# Values estimated by a neural network for known or invented materials (not calculations)

amorphous (Al2O3)0.504(ZrO2)0.361(SiO2)0.135
functional: ML-r2SCAN
remark: a learned potential made the glass
static dielectric constant: 11.3

AlB2 (10-11) on a Ca4P2O (001) substrate, fit 2
functional: ML-r2SCAN+rVV10 with HSE06 band edges
remark: this method failed a lab check
electron barrier: 0.56 eV

BaYAl2GaO7 in P1, (1-10) surface, from the bulk band edges
functional: ML-r2SCAN
ionization potential: 6.57 eV

In0.75Al0.25P/In0.6875Al0.25Ga0.0625As0.9375P0.0625 interface, strained to InAs (110)
functional: ML-HSE06 with spin–orbit coupling
remark: this method failed a lab check
electron barrier from the first layer into the second: -0.26 eV

SbS2 in C2
functional: ML-r2SCAN+rVV10
remark: without LO-TO splitting
highest zone-center phonon: 436 cm-1

AgVO3 in Cm
functional: ML-r2SCAN
mean lattice thermal conductivity with one isotope of each element at 300 K by the Boltzmann equation in r2SCAN: 1.44 W/(m K)

Ti3Ni2Au2P4 in Fmmm
functional: ML-r2SCAN
formation energy: -0.75 eV/atom

KW2O5(AsO4) in P2_12_12_1, neutral missing oxygen atom, O-rich
functional: ML-r2SCAN+U
formation energy: 1.77 eV

LiSbTi2O6 in Pmc2_1
functional: ML-r2SCAN
shear modulus: 50 GPa

Ca0.6Ga0.4O1.2/ML WS2
functional: ML-r2SCAN with hybrid band edges
remark: a learned potential made the glass; this method failed a lab check
electron barrier: 2.29 eV

Sr2Ir2O7 in Cmcm, neutral O vacancy, O-rich
functional: ML-r2SCAN
formation energy: 1.98 eV

GePN3 in P2_1
functional: ML-DD-r2SCANH with spin-orbit coupling
predicted band gap: 6.08 eV

Sc2Te3 in Pnma
functional: ML-r2SCAN and r2SCAN+rVV10
electronic permittivity: 13.5

PdS2 (001) on AlAs (110)
functional: ML-r2SCAN+rVV10
remark: this method failed a lab check
work of separation: 0.37 J/m²

ThGeS4 in I-42d, (310) face
functional: ML-PBEsol
surface energy: 0.46 J/m2

Mg3NiCl8 in R-3m
functional: ML-r2SCAN+U+rVV10
hole mass: 2.68 m_e

Ca8Zn3Cd4Ge7 in P-6
functional: ML-r2SCAN
plasma frequency: 1.39 eV

SrZr0.25Hf0.75O3/SrZr0.5Sn0.5O3 interface, strained to SrTiO3 (001)
functional: an ML model of a dielectric-dependent hybrid with spin–orbit coupling
remark: this method failed a lab check
hole barrier from the first layer into the second: 0.27 eV

Na3Ge in Pm-3m, (110) face
functional: ML-r2SCAN
surface energy: 0.31 J/m2

Ni4Sn6Pt9 in C2/m, (10-1) face
functional: ML-RPBE
adsorption energy of N by RPBE: 0.93 eV

MgTa2O6 in C2/m, (11-2) surface, from the bulk band edges
functional: ML-r2SCAN
ionization potential: 7.98 eV

MgSO3·5H2O in Cm, (010) face
functional: ML-r2SCAN+U+rVV10
surface energy: 0.44 J/m2

TaV6Ag in P4/mmm
functional: ML-r2SCAN
shear modulus: 56 GPa

Ra3SrPo4 in Cmmm
functional: ML-r2SCAN+rVV10
electron effective mass: 0.33 m_e